None of the values below was calculated or measured; each is a machine-learned estimate of what the named method would yield. Some random noise has been added.

Note on a single S interstitial sitting between the Nb3Ga film and the silicon(111) surface (remark: an idealized interface): dopant segregation energy (positive if the dopant prefers the semiconductor interior to every interface site) with ML-r2SCAN meta-GGA is -2.4 eV.
Within ML-r2SCAN meta-GGA, the relaxed interfacial work of separation for the platinum(001)/Re-terminated rhenium diboride-structured rhenium diboride (0001) interface with 1.4e15 atoms/cm² of B (remark: not checked against measurements) comes to 4.16 J m-2.
The ML-r2SCAN+rVV10 functional places the relaxed work of separation for tantalum nitride (11-20) (ε-TaN type) coated with molybdenum(110), with 1.4e15 atoms/cm² of Cl at the boundary (remark: this method has passed no lab check, and failed one on pairs that react) at 1.5 J m-2.
Based on ML-HSE06 hybrid DFT, the pairing energy (positive if bound) for neutral pair from neutral constituents for the F_O-N_O associate in cassiterite (SnO2) is estimated at 2.5 eV.
Within the ML-r2SCAN+rVV10 approximation, the work of separation after relaxation for an overlayer of gold(111) on hafnium oxide (-111) (baddeleyite type) with 9.2e14 C atoms per square centimetre at the buried interface (remark: this method failed a lab check: a work of adhesion's change between two substrates) takes the value 0.4 J m-2.
Using ML-r2SCAN meta-GGA, we find that the interface segregation energy for S substituting for Si located at the silicon(111)/YGe boundary (remark: an idealized interface) is -1.8 eV.
For reference, the ML-r2SCAN meta-GGA segregation energy (dopant energy at the best interface site minus that inside the semiconductor) for the iridium monosilicide/SiGe(001) interface with substitutional N (remark: an idealized interface) is -1.7 eV.
With ML-r2SCAN meta-GGA, the bulk-to-interface transfer energy (dopant energy at the best interface site minus that in the semiconductor) for substitutional Sb located at the silicon(001)/trichromium silicide boundary (remark: an idealized interface) is -0.7 eV.
System: Sn on the Ge sublattice at the boundary between germanium(001) and a film of trimolybdenum silicide (A15) (remark: an idealized interface); functional: ML-r2SCAN meta-GGA; segregation energy per atom (most stable interface position minus a position inside the semiconductor): about -0.6 eV.
The ML-r2SCAN meta-GGA interface segregation energy (referenced to the dopant inside the semiconductor, negative if the best interface site attracts it) for Mn at an interstitial site at the boundary between silicon(111) and a film of ZrW2 (remark: an idealized interface) is about -2.5 eV.
Within the ML-r2SCAN meta-GGA approximation, the interfacial work of separation (both surfaces relaxed, impurity retained by the one that binds it more strongly) for copper(111) on shcherbinaite-structured vanadium pentoxide (001) with Al at a coverage of 0.57 ML trapped beneath the film (remark: not checked against measurements) takes the value 1.8 J m-2.
As for an interface holding 5.7e14 atoms/cm² of Zr between bismuth(0001) and rock salt-structured magnesium oxide (001) (remark: this method failed a lab check: a work of adhesion's change between two substrates), the relaxed separation energy per unit area with ML-r2SCAN+rVV10 comes out at 0.3 J m-2.
The ML-HSE06 hybrid DFT trapping energy (energy released when the neutral cluster binds one more neutral interstitial) for an interstitial Ru atom trapped by a monovacancy with four Si substituted in its first shell in α-germanium is 4.9 eV.
Evaluating the binding energy (positive if they attract) (between neutral defects) for the (O_S + Br_S) complex in 2H-molybdenum(IV) sulfide with ML-HSE06 hybrid DFT gives about 0.0 eV.
Going by ML-HSE06 hybrid DFT, the binding energy (positive if they attract) (between neutral defects) for a Mo_i-Fe_Si pair in Si-I should be 2.2 eV.
The ML-HSE06 hybrid DFT value of the total association energy (energy released when the vacancy and all dopants come together, all species neutral) for a single S2NV defect in diamond-cubic germanium (Fd-3m, no. 227) is 6.3 eV.
The ML-HSE06 hybrid DFT result for the E_b (neutral defects, > 0 is attractive) of the Sb_O-Cr_i complex in cubic scandium sesquioxide is 2.9 eV.
ML-r2SCAN meta-GGA | substitutional N on the Si site at the silicon(111) face beneath a layer of Y3Ge5 (AlB2 type with ordered vacancies) (remark: an idealized interface) | interfacial dopant segregation energy | about -0.5 eV
